Surrogate-model predictions

Compound  Space group  Case  Method  Remark  Result
wurtzite BeO  P6$_{3}$mc  vacancy–copper defect pair (V$_{\mathrm{Be}}$–Cu$_{\mathrm{i}}$)  ML-estimated HSE06  -  E$_{b}$ for (V$_{\mathrm{Be}}$-Cu$_{\mathrm{i}}$)$^{-3}$ formed from V$_{\mathrm{Be}}^{-2}$ + Cu$_{\mathrm{i}}^{-1}$ (positive means attraction) -0.14 eV
wurtzite AlN  P6$_{3}$mc  oxygen–yttrium defect pair (ON–YAl)  ML-estimated HSE06  -  E$_{b}$ for neutral defects (positive means attraction) 0.92 eV
Si2N2O  Cmc21  B on Si's site next to Nb on Si's site  ML-HSE06  -  E$_{b}$ for (B$_{\mathrm{Si}}$-Nb$_{\mathrm{Si}}$)$^{-1}$ formed from B$_{\mathrm{Si}}^{-1}$ + Nb$_{\mathrm{Si}}^{0}$ (positive means attraction) 0.38 eV
cubic CaF$_{2}$  -  phosphorus–vacancy defect pair (PCa–VF)  ML-HSE06  shallow levels aren't counted  (0/−1) charge transition level above the VBM 7.25 eV
hafnon (HfSiO$_{4}$)  -  copper–vacancy defect pair (CuSi–VHf)  ML-HSE06  -  E$_{b}$ for neutral defects (positive means attraction) 1.71 eV
zinc blende InP  F$\bar{4}$3m  fluorine–titanium defect pair (FP–TiIn)  ML-estimated HSE06  -  E$_{b}$ for (F$_{\mathrm{P}}$-Ti$_{\mathrm{In}}$)$^{0}$ formed from F$_{\mathrm{P}}^{0}$ + Ti$_{\mathrm{In}}^{0}$ (positive means attraction) 0.64 eV
alpha-Ge  -  antimony–germanium defect pair (Sb$_{\mathrm{Ge}}$–Ge$_{\mathrm{i}}$)  surrogate HSE06  shallow levels aren't counted  (+3/+1) charge transition level above the VBM 0.14 eV
bixbyite In2O3  Ia-3  Sn on In's site next to interstitial C  surrogate HSE06  -  E$_{b}$ for (Sn$_{\mathrm{In}}$-C$_{\mathrm{i}}$)$^{+1}$ formed from Sn$_{\mathrm{In}}^{+1}$ + C$_{\mathrm{i}}^{0}$ (positive means attraction) 0.21 eV
c-BN  -  magnesium–antimony defect pair (MgB–SbB)  surrogate HSE06  -  E$_{b}$ for (Mg$_{\mathrm{B}}$-Sb$_{\mathrm{B}}$)$^{+1}$ formed from Mg$_{\mathrm{B}}^{-1}$ + Sb$_{\mathrm{B}}^{+2}$ (positive means attraction) 1.47 eV
2H-WSe2  P63/mmc  I on Se's site next to S on Se's site  ML-HSE06  -  E$_{b}$ for neutral defects (positive means attraction) 0.01 eV
α-Al2O3  R-3c  N on O's site next to interstitial Na  ML-HSE06  shallow levels aren't counted  (+2/+1) charge transition level above the VBM 0.97 eV
Si-I  -  fluorine–antimony defect pair (FSi–SbSi)  ML-estimated HSE06  shallow levels aren't counted  (+2/+1) charge transition level above the VBM 0.33 eV
SiC  F$\bar{4}$3m  Ti$_{\mathrm{i}}$ diffusion, 3C, q=+1  ML-r2SCAN  -  migration barrier 2.17 eV
wurtzite GaN  P6$_{3}$mc  carbon–gallium defect pair (CGa–GaN)  ML-predicted HSE06  -  E$_{b}$ for (C$_{\mathrm{Ga}}$-Ga$_{\mathrm{N}}$)$^{+2}$ formed from C$_{\mathrm{Ga}}^{+1}$ + Ga$_{\mathrm{N}}^{+1}$ (positive means attraction) 2.41 eV
α-quartz SiO$_{2}$  P3$_{2}$21  arsenic–beryllium defect pair (AsO–BeSi)  ML-HSE06  shallow levels aren't counted  (+1/0) charge transition level above the VBM 3.28 eV
InGaZnO$_{4}$ (indium gallium zinc oxide)  P2/m  phosphorus–silicon defect pair (PO–SiIn), compositionally ordered alloy  surrogate HSE06  -  E$_{b}$ for (P$_{\mathrm{O}}$-Si$_{\mathrm{In}}$)$^{0}$ formed from P$_{\mathrm{O}}^{-1}$ + Si$_{\mathrm{In}}^{+1}$ (positive means attraction) 0.91 eV
baddeleyite-type HfO$_{2}$  -  lutetium–nitrogen defect pair (LuHf–NO)  ML-predicted HSE06  -  E$_{b}$ for (Lu$_{\mathrm{Hf}}$-N$_{\mathrm{O}}$)$^{+1}$ formed from Lu$_{\mathrm{Hf}}^{-1}$ + N$_{\mathrm{O}}^{+2}$ (positive means attraction) 0.68 eV
NiSi (nickel silicide)  Pnma  diffusion of nickel-site carbon via nickel vacancies, orthorhombic  ML-r2SCAN  -  migration barrier 2.19 eV
cubic Sc$_{2}$O$_{3}$  -  aluminum–lanthanum defect pair (AlSc–LaSc)  ML-estimated HSE06  shallow levels aren't counted  (+1/0) charge transition level above the VBM 0.69 eV
α-quartz GeO$_{2}$  P3$_{1}$21  iron–titanium defect pair (FeGe–TiGe)  ML-HSE06  shallow levels aren't counted  (+2/+1) charge transition level above the VBM 0.21 eV
zinc-blende CdTe  F-43m  C on Cd's site next to Nb on Cd's site  ML-predicted HSE06  -  E$_{b}$ for (C$_{\mathrm{Cd}}$-Nb$_{\mathrm{Cd}}$)$^{+3}$ formed from C$_{\mathrm{Cd}}^{+2}$ + Nb$_{\mathrm{Cd}}^{+1}$ (positive means attraction) -0.28 eV
zircon (ZrSiO$_{4}$)  -  lithium–lithium defect pair (LiSi–LiZr)  ML-predicted HSE06  -  E$_{b}$ for (Li$_{\mathrm{Si}}$-Li$_{\mathrm{Zr}}$)$^{+1}$ formed from Li$_{\mathrm{Si}}^{+1}$ + Li$_{\mathrm{Zr}}^{0}$ (positive means attraction) 1.82 eV
rutile SnO2  P42/mnm  Sr on Sn's site next to interstitial F  ML-estimated HSE06  -  E$_{b}$ for (Sr$_{\mathrm{Sn}}$-F$_{\mathrm{i}}$)$^{-2}$ formed from Sr$_{\mathrm{Sn}}^{-1}$ + F$_{\mathrm{i}}^{-1}$ (positive means attraction) 0.83 eV
rutile (TiO$_{2}$)  -  arsenic–nitrogen defect pair (AsTi–NO)  ML-predicted HSE06  -  E$_{b}$ for neutral defects (positive means attraction) 2.03 eV
sphalerite (ZnS)  -  tantalum–nitrogen defect pair (Ta$_{\mathrm{Zn}}$–N$_{\mathrm{i}}$)  ML-predicted HSE06  -  E$_{b}$ for (Ta$_{\mathrm{Zn}}$-N$_{\mathrm{i}}$)$^{0}$ formed from Ta$_{\mathrm{Zn}}^{+1}$ + N$_{\mathrm{i}}^{-1}$ (positive means attraction) 1.15 eV
CuAu-I ordered InGaAs$_{2}$  -  phosphorus–vacancy defect pair (PAs–VIn), compositionally ordered alloy  surrogate HSE06  -  E$_{b}$ for (P$_{\mathrm{As}}$-V$_{\mathrm{In}}$)$^{0}$ formed from P$_{\mathrm{As}}^{0}$ + V$_{\mathrm{In}}^{0}$ (positive means attraction) 0.27 eV
wurtzite ZnO  P63mc  C on O's site next to interstitial H  ML-estimated HSE06  shallow levels aren't counted  (+1/0) charge transition level above the VBM 1.02 eV
beta-Ga2O3  C2/m  Fe on Ga's site next to interstitial Cl  estimated HSE06  -  E$_{b}$ for (Fe$_{\mathrm{Ga}}$-Cl$_{\mathrm{i}}$)$^{0}$ formed from Fe$_{\mathrm{Ga}}^{0}$ + Cl$_{\mathrm{i}}^{0}$ (positive means attraction) 0.41 eV
zinc blende GaSb  -  zirconium–vacancy defect pair (ZrGa–VSb)  ML-HSE06  shallow levels aren't counted  (+2/0) charge transition level above the VBM 0.11 eV
HfZrO4  Pc  Li on Zr's site next to Mg on Zr's site, an ordered alloy  ML-predicted HSE06  -  E$_{b}$ for (Li$_{\mathrm{Zr}}$-Mg$_{\mathrm{Zr}}$)$^{+1}$ formed from Li$_{\mathrm{Zr}}^{0}$ + Mg$_{\mathrm{Zr}}^{+1}$ (positive means attraction) 1.44 eV
Si$_{3}$N$_{4}$  P6$_{3}$/m  Nb$_{\mathrm{i}}$ diffusion, β-phase, q=+1  ML-predicted r2SCAN  -  migration barrier 0.78 eV
zinc blende AlAs  F$\bar{4}$3m  aluminum divacancy (VAl–VAl)  estimated HSE06  -  E$_{b}$ for (V$_{\mathrm{Al}}$-V$_{\mathrm{Al}}$)$^{-1}$ formed from V$_{\mathrm{Al}}^{-1}$ + V$_{\mathrm{Al}}^{0}$ (positive means attraction) 0.96 eV